# Output of a DFT surrogate for possibly hypothetical materials (not simulated directly)

ML-r2SCAN+rVV10 run on orthorhombic Cs5Fr2P6Si [Pnma, orthorhombic], temperature: 300 finished: isotopically pure average lattice thermal conductivity at 300 K (r2SCAN, BTE) = 0.4 W/m-K
ML-HSE06 run on monoclinic AlHf5N3 [C2/m, monoclinic] finished: predicted band gap = 0.0 eV